Machine-learning estimates, not calculations

Crystal & Method & Ideal work of separation [J m-2] \\
\hline
TiB$_2$(0001) covered by Pd$_{13}$Te$_3$(111) & ML-r2SCAN+rVV10 & 4.8 \\
Pm-3m ScF3(110) on Fd-3m ZnAl2S4(110) & ML-r2SCAN+rVV10 & 0.7 \\